Surrogate-model predictions

According to ML-estimated HSE06, a single Si atom replacing N adjacent to the O-on-N substitution in wurtzite AlN in P63mc has a binding energy associated with O_N(+1) + Si_N(-1) → O_N–Si_N(0) of 0.74 eV.
According to ML-HSE06, a nearest-neighbor pair of Ti substituting for Si and Sc at a Si site in β-Si3N4 (remark: shallow levels aren't counted) has a transition level below conduction band (-2/-3) of 0.01 eV.
At the surrogate r2SCAN level, Zr-site Zn with an adjacent Zr vacancy with charge -6 in ZrO2 in P42/nmc (tetragonal) shows a migration energy of 2.56 eV.
At the estimated HSE06 level, vacancy-mediated Ga_Be (V_Be partner) carrying total charge -1 in BeO in P63mc (wurtzite) shows a migration enthalpy of 2.27 eV.
According to ML-estimated HSE06, Ni at an interstitial site in the first coordination shell of a single Ge atom replacing Ga in wurtzite GaN in P63mc has a binding energy (positive if they attract) (Fermi level at mid-gap) of -0.24 eV.
According to ML-predicted HSE06, the V_O defect and Sn on the Y sublattice on neighbouring sites in bixbyite Y2O3 (remark: shallow levels aren't counted) has a CBM-referenced depth of ε(-1/-2) of 0.72 eV.
At the ML-predicted HSE06 level, the +4 state of interstitial Ta atoms in BAs in F-43m (zinc-blende) shows a kinetic barrier to long-range diffusion of 2.71 eV.
At the ML-predicted HSE06 level, substitutional F on the Si sublattice next to interstitial F in 4H-SiC in P63mc (remark: shallow levels aren't counted) shows a location of ε(+1/0) above the valence band edge of 1.66 eV.
At the estimated HSE06 level, the Br_O-Y_Si pair in α-quartz SiO2 shows a binding energy for Br_O(+1) + Y_Si(0) → Br_O–Y_Si(+1) of 1.72 eV.
At the surrogate HSE06 level, a single Li interstitial with substitutional Zn on the Ge site as its nearest neighbour in diamond-cubic Ge in Fd-3m shows a defect-pair binding energy for Zn_Ge(-2) + Li_i(+1) → Zn_Ge–Li_i(-1) of 0.71 eV.
At the ML-predicted HSE06 level, N at a C site next to an extra, interstitial Cl atom in diamond (C) shows a complex binding energy, N_C(+1) + Cl_i(0) → N_C–Cl_i(+1) of 2.02 eV.
At the ML-predicted r2SCAN level, vacancy-mediated In_Si (V_Si partner) with charge -2 in Si (diamond-cubic) shows a migration barrier of 2.02 eV.
According to surrogate HSE06, Ag on Al's site next to N on O's site in alpha-Al2O3 in R-3c has an energy gain upon Ag_Al(-2) + N_O(0) → Ag_Al–N_O(-2) of 0.35 eV.
At the ML-HSE06 level, Nb on Hf's site next to interstitial Cr in monoclinic HfO2 in P21/c (remark: shallow levels aren't counted) shows a transition level for +3/+2 relative to the VBM of 2.62 eV.
At the ML-predicted r2SCAN level, Cr interstitial carrying total charge +3 in bulk hexagonal BN shows a migration energy of 0.92 eV.
At the ML-estimated r2SCAN level, As in interstitial configuration in charge state -1 in rutile TiO2 shows a migration enthalpy of 1.07 eV.
At the ML-HSE06 level, Re on the In sublattice and the Si-on-In substitution on neighbouring sites in crystalline InGaZnO4, with Ga and Zn ordered in rows shows a binding energy (positive if they attract) (Re_In(0) + Si_In(+1) → Re_In–Si_In(+1)) of 0.12 eV.
At the surrogate HSE06 level, the Cd-on-Ge substitution and the N interstitial side by side in zinc-blende SiGe (an ordered alloy) shows a binding energy (positive if they attract) (between neutral defects) of 1.09 eV.
According to estimated HSE06, a nearest-neighbor pair of the O vacancy and Ga substituting for O in β-Ga2O3 in C2/m has a stabilization energy of the pair in Ga_O(+5) + v_O(+2) → Ga_O–v_O(+7) of -2 eV.
According to ML-predicted HSE06, Br in interstitial configuration in the -1 charge state in orthorhombic YF3 has a migration barrier of 0.76 eV.
At the ML-predicted HSE06 level, N interstitial [-3] in zinc-blende ZnS shows a long-range migration barrier of 1.65 eV.
According to ML-estimated r2SCAN, mobile interstitial F in orthorhombic NiSi has a migration barrier of 0.56 eV.
At the estimated HSE06 level, a nearest-neighbor pair of N replacing a S atom and a Be atom occupying a Mo site in 2H-MoS2 in P63/mmc (remark: shallow levels aren't counted) shows a -2/-3 ionization level above the VBM of 1.14 eV.
At the ML-estimated HSE06 level, a Mn atom at an interstitial site beside Re in place of one Mg atom in rock-salt MgO (remark: shallow levels aren't counted) shows a E_C − ε(-1/-2) of 0.17 eV.